| Compound | Symmetry | Case | Method | Remark | Result |
|---|---|---|---|---|---|
| Ba1 P2 Sn1 | I$\bar{4}$2d, No. 122 | Cs dopant on a Ba site, in the growth that favours it most | ML-r2SCAN with HSE06 band edges | further charges may be stable | defect formation energy ΔH$_{D}$,q (q = 0, E$_{F}$ = E$_{V}$) 1.12 eV |
| Er2ZnSe3O11 | Pnnm | - | ML-DFT-r2SCAN | - | binding energy of the electron polaron 255 meV |
| La2 Ni1 Pd2 Sc1 Zn4 | P$\bar{4}$m2, No. 115 | - | ML-DFT-r2SCAN | - | ε″ (interband, 1.5 eV) 20.8 |
| Bi1 Nb3 O8 | Cm, No. 8 | - | ML-r2SCAN+U | - | Pugh's ratio B/G 2.99 |
| Cu2 Sc2 Si4 Tb1 Zn2 | Immm, No. 71 | - | ML-DFT-r2SCAN | - | ħω of the lowest plasmon 15.8 eV |
| C7 Ca3 O22 Sn3 Tl4 | P2$_{1}$2$_{1}$2, No. 18 | - | ML-DFT-r2SCAN | - | C$_{66}$ 21.5 GPa |
| H6 O6 Si4 Zn1 | P$\bar{1}$, No. 2 | - | ML-DFT-HSE06 | - | estimated minimum vertical gap between the valence and conduction bands 6.80 eV |
| Ti21Zn4Si6Ag | C2/m | - | ML-DFT-r2SCAN | - | maximum ρλ over the transport axes 54 ×10⁻¹⁶ Ω m² |
| B2 Ge3 Na1 Nb1 O12 | Pmn2$_{1}$, No. 31 | - | ML-r2SCAN shifted to the HSE06 gap | - | birefringence in the long-wavelength limit 0.035 |
| glassy Si–Sb (18 at.% Si and 82 at.% Sb) | - | - | ML-r2SCAN+rVV10 | a learned potential made the glass | mean number of nearest neighbours 3.2 |
| Ag4 Al2 Mg5 | P2/m, No. 10 | - | ML-DFT-r2SCAN | - | largest principal value of ω$_{p}$ 6.04 eV |
| B7 Na4 O26 S4 | Fdd2, No. 43 | - | ML-r2SCAN and HSE06 | - | ω$_{LO}$,max 1474 cm-1 |
| Fe1 La1 Pt2 | P6$_{3}$/mmc, No. 194 | - | ML-DFT-r2SCAN | - | A$_{U}$ 0.280 |
| Li6Ni5Ge | Cmmm | - | ML-DFT-r2SCAN | - | bulk modulus B 75 GPa |
| Mn2 Pt9 Ti1 | P4/mmm, No. 123 | - | ML-DFT-r2SCAN | - | ε″ (interband, 5 eV) 6.38 |
| Ge2 O25 Si3 Sm4 Y6 | P$\bar{1}$, No. 2 | - | ML-HSE06, of the electrons alone, at long wavelengths | - | birefringence 0.031 |
| La2Ga10Cu3Se | P6/mmm | - | ML-DFT-r2SCAN | - | largest sphere-integrated spin magnetic moment 0.29 Bohr magnetons |
| Ce1 Mn2 Si2 | I4/mmm, No. 139 | - | ML-DFT-r2SCAN | - | volume dependence of the magnetic moment, ∂ln m/∂ln V 0.93 |
| KCdZn2(BO3)2F | P-31c | - | ML-r2SCAN shifted to the HSE06 gap | - | birefringence in the long-wavelength limit 0.069 |
| film of Y$_{2}$BiO$_{2}$(103) on ScPt$_{3}$(100) | - | - | ML-r2SCAN+rVV10 | - | work function difference (Y$_{2}$BiO$_{2}$ minus ScPt$_{3}$) -1.23 eV |
| Al3GaP2IrRu2 | P1 | - | ML-DD-r2SCANH with spin-orbit coupling | - | E$_{g}$^dir − E$_{g}$ (DD-r2SCANH) 0.220 eV |
| K2 O1 | P2$_{1}$/c, No. 14 | - | ML-DFT-HSE06 | - | refractive index n 1.664 |
| H1 Np2 S6 Zr2 | Pnma, No. 62 | - | ML-DFT-r2SCAN | - | DOS spin polarization at E$_{F}$ 76 % |
| Sr2Pt5Sn4 | Fmmm | - | ML-DFT-r2SCAN | - | σ$_{abs}$/V for a small spherical nanoparticle in water at λ = 700–1350 nm 6.49 μm²/μm³ |